Machine-learning estimates, not calculations

hexagonal WN(0001)/cubic Sc3InN(110) by surrogate r2SCAN+rVV10 → work of separation 4.52 J/m²